Predictions of a model fitted to DFT for real and hypothetical materials

[ML-DD-RSH-CAM] monoclinic CaSiO3 (P21/c), palladium at the calcium position (remark: further charges may be stable): E(-/0) - E_VBM = 6.46 eV
[ML-DFT-HSE06] rhombohedral Ba3W2S9 (R-3c), tungsten vacancy (remark: further charges may be stable): E(-/0) - E_VBM = 1.46 eV
[ML-r2SCAN with HSE06 band edges] Ca4SiGeSe7F2 (Pna21), interstitial F (remark: further charges may be stable): E(-/0) - E_VBM = 0.94 eV
[ML-DFT-HSE06] monoclinic Cu2MgSiSe2S2 (C2), copper vacancy (remark: further charges may be stable): E(-/0) - E_VBM = 0.13 eV
[ML-DD-RSH-CAM] monoclinic Cu2CdSiTeSe3 (Cm), gold at the cadmium position (remark: further charges may be stable): E(-/0) - E_VBM = 0.33 eV
[ML-DFT-HSE06] AuVO4 (Cc), interstitial H (remark: further charges may be stable): E(-/0) - E_VBM = 2.83 eV
[ML-r2SCAN+rVV10 with HSE06 band edges] tetragonal WSbOF9 (P4/n), vanadium at the tungsten position (remark: further charges may be stable): E(-/0) - E_VBM = 2.95 eV
[ML-r2SCAN+rVV10 with HSE06 band edges] CaSiSe3 (C2/m), Al on Si's site (remark: further charges may be stable): E(-/0) - E_VBM = 0.53 eV